Output of a DFT surrogate for known or invented materials (not first-principles results)

We ran ML-r2SCAN on Nd4Ho8Cd3Rh3 [C2/m, monoclinic] and found that its free-carrier plasma frequency is 1.87 eV.
When R-3 CaPdF6(01-12)/R3m MoS2(0001) is calculated with ML-r2SCAN+rVV10 (remark: this method failed a lab check), the W_sep is 0.26 J/m².